Surrogate-model predictions

{"formula": "zinc-blende GaSb", "case": "vanadium hopping between interstitial positions, neutral", "xc": "estimated DFT-r2SCAN", "migration barrier [eV]": 0.92}
{"formula": "LaAlO3", "sg": "R-3c", "case": "N migration by the interstitial mechanism, rhombohedral, charge +5", "xc": "estimated HSE06", "diffusion barrier [eV]": 2.32}
{"formula": "C", "sg": "Fd-3m", "case": "migration of interstitial arsenic, diamond-cubic, charge -1", "xc": "estimated r2SCAN", "rate-limiting migration barrier [eV]": 4.53}
{"formula": "h-BN", "sg": "P63/mmc", "case": "O at an interstitial site directly beside Re on the B sublattice", "xc": "ML-predicted HSE06", "binding energy in the neutral charge state [eV]": 3.59}
{"formula": "baddeleyite (ZrO2)", "case": "nearest-neighbour configuration of substitutional S on the O site and substitutional Nb on the Zr site", "xc": "estimated HSE06", "complex binding energy for total charge +5 [eV]": -0.44}
{"formula": "InGaZnO4", "sg": "P2/m", "case": "Nb on Ga's site next to a vacancy of Ga, an ordered alloy", "xc": "ML-estimated HSE06", "binding energy (positive if they attract) (Nb_Ga(+2) + v_Ga(-3) → Nb_Ga–v_Ga(-1)) [eV]": 2.76}
{"formula": "silicon", "case": "N substituting for Si adjacent to a single Cr interstitial", "xc": "ML-predicted HSE06", "binding energy for N_Si(0) + Cr_i(+1) → N_Si–Cr_i(+1) [eV]": 1.19}
{"formula": "CdTe", "case": "Re interstitial in charge state 0, zinc-blende", "xc": "ML-predicted r2SCAN", "kinetic barrier to long-range diffusion [eV]": 0.88}
{"formula": "β-Si3N4", "case": "Al on Si's site next to La on Si's site", "xc": "estimated HSE06", "remark": "shallow levels aren't counted", "ε(-1/-2) referenced to the valence band edge [eV]": 2.11}
{"formula": "SiGe, ordered as zinc blende (the real alloy is random)", "case": "first-neighbour pair formed by Cu on the Ge sublattice and substitutional Se on the Ge site", "xc": "surrogate HSE06", "remark": "shallow levels aren't counted", "transition level above valence band (+1/0) [eV]": 0.25}
{"formula": "o-HfO2", "sg": "Pca21", "case": "Li on Hf's site next to Ta on Hf's site", "xc": "ML-predicted HSE06", "binding energy (positive if they attract) (Li_Hf(-3) + Ta_Hf(+1) → Li_Hf–Ta_Hf(-2)) [eV]": 0.8}
{"formula": "alpha-quartz GeO2", "sg": "P3121", "case": "complex of Ti substituting for Ge and substitutional Sc on the Ge site at nearest-neighbour separation", "xc": "surrogate HSE06", "reaction energy gain for Sc_Ge(+1) + Ti_Ge(+1) → Sc_Ge–Ti_Ge(+2) [eV]": 0.52}
{"formula": "wurtzite GaN", "case": "nearest-neighbor pair of a Re_Ga substitution and Mg in place of one Ga atom", "xc": "ML-estimated HSE06", "complex binding energy with E_F at the valence band's top [eV]": 1.22}
{"formula": "beta-Ga2O3", "case": "one Ag atom in place of a host Ga atom and one Be atom in place of a host Ga atom side by side", "xc": "estimated HSE06", "equilibrium binding energy at the host's own trapped hole's level [eV]": 0.52}
{"formula": "cubic BAs", "sg": "F-43m", "case": "Ag_B-S_As complex", "xc": "ML-estimated HSE06", "remark": "shallow levels aren't counted", "+1/0 level relative to the VBM [eV]": 0.23}
{"formula": "cubic CeO2", "case": "1NN complex of substitutional Ag on the Ce site with substitutional Zr on the Ce site", "xc": "ML-estimated HSE06", "energy released by the reaction Ag_Ce(-2) + Zr_Ce(0) → Ag_Ce–Zr_Ce(-2) [eV]": 0.38}
{"formula": "SnO", "case": "Br on interstitial sites in charge state +1, tetragonal", "xc": "ML-HSE06", "diffusion barrier [eV]": 0.9}
{"formula": "3C-SiC", "case": "single Sc atom replacing Si with C substituting for Si as its nearest neighbour", "xc": "ML-HSE06", "binding energy (positive if they attract) (C_Si(0) + Sc_Si(+1) → C_Si–Sc_Si(+1)) [eV]": 0.85}
{"formula": "In0.5Ga0.5As, with In and Ga in alternate (001) planes (the real alloy is mostly random)", "case": "empty Ga lattice site in the first coordination shell of a single Mg atom replacing Ga", "xc": "ML-predicted HSE06", "binding energy of the 0 complex [eV]": 0.32}
{"formula": "wurtzite AlN", "sg": "P63mc", "case": "As on N's site next to Zn on Al's site", "xc": "ML-HSE06", "charge-neutral pair binding energy [eV]": 1.63}
{"formula": "tetragonal rutile SnO2", "case": "complex of Te in place of one O atom and interstitial Cu", "xc": "surrogate HSE06", "remark": "shallow levels aren't counted", "ε(+2/+1) referenced to the valence band edge [eV]": 1.55}
{"formula": "cubic Sc2O3", "sg": "Ia-3", "case": "Si_Sc-Be_i pair", "xc": "estimated HSE06", "binding energy evaluated at mid-gap [eV]": 0.34}
{"formula": "bixbyite In2O3", "case": "I on O's site next to interstitial F", "xc": "ML-predicted HSE06", "binding energy (positive if they attract) (I_O(+2) + F_i(0) → I_O–F_i(+2)) [eV]": 1.46}
{"formula": "rutile TiO2", "sg": "P42/mnm", "case": "Ge at a Ti site paired with a vacant O site", "xc": "ML-estimated HSE06", "binding energy associated with Ge_Ti(0) + v_O(+1) → Ge_Ti–v_O(+1) [eV]": 0.06}